{"compound": "Lu3Si5–β-Ga2O3(001) interface", "method": "ML-r²SCAN", "specific interfacial energy [J m-2]": -2.9}
{"compound": "MoNi3–6H-SiC(000-1) interface", "method": "ML-r²SCAN", "specific interfacial energy [J m-2]": 1.4}
{"compound": "TiNi3 on AlGaN2(000-1)", "method": "ML-r²SCAN", "specific interfacial energy [J m-2]": 1.8}
{"compound": "WRh3–InAlAs2(001) interface", "method": "ML-r²SCAN", "specific interfacial energy [J m-2]": 0.6}
{"compound": "NiB–CdSe(0001) interface", "method": "ML-r²SCAN", "specific interfacial energy [J m-2]": 1.1}
{"compound": "IrSn2 on GaAs(001)", "method": "ML-r²SCAN", "specific interfacial energy [J m-2]": 1.0}
{"compound": "V–CdSe(000-1) interface", "method": "ML-r²SCAN", "specific interfacial energy [J m-2]": 0.0}
{"compound": "TaPd3–GaP(001) interface", "method": "ML-r²SCAN", "specific interfacial energy [J m-2]": 0.7}